| formula | space group | theory | volume [Å³ per atom] |
|---|---|---|---|
| Hf₂NbPd | R-3m, No. 166 | ML-r2SCAN meta-GGA | 19 |
| KAgZrAs₃ | Cmcm, No. 63 | ML-HSE06 hybrid DFT | 24 |
| Ni₂SnO₂ | I4/mmm, No. 139 | ML-r²SCAN+rVV10 | 12 |
| Ba₂As | P-6m2, No. 187 | ML-rev-vdW-DF2 | 43 |
| La₂Mg₄CuPt₄Au | P-3m1, No. 164 | ML-r2SCAN meta-GGA | 20 |
| TlPb₃Te₄ | Cmmm, No. 65 | ML-r²SCAN+rVV10 | 34 |
| CaYAuSe₃ | Cmcm, No. 63 | ML-r2SCAN meta-GGA | 24 |
| Al₈Si₃C₉ | R-3, No. 148 | ML-r²SCANh | 11 |
| TeO3 | Cmcm | ML-r2SCAN meta-GGA | 13 |
| GeAu₂O₄ | P4/ncc, No. 130 | ML-r2SCAN meta-GGA | 14 |
| C10H12Br2O2 | I-42m | ML-r²SCAN+D4 | 10 |
| Hg₇In₃₂IrSe₂₄ | P1, No. 1 | ML-r²SCAN+rVV10 | 28 |